Predictions of a model fitted to DFT for real and hypothetical materials (not simulated directly).

an ML model of a dielectric-dependent hybrid+SOC predicts that LaScO3/Y0.5Bi0.5ScO3 on K0.5Ag0.5NbO3(001) (remark: this method failed a lab check) has a conduction band lineup (Y0.5Bi0.5ScO3 measured from LaScO3) of -1.09 eV.
ML-DFT (r2SCAN) gives Ca4SeS3 (space group Pm-3m) a conduction-band effective mass of 0.43 mₑ.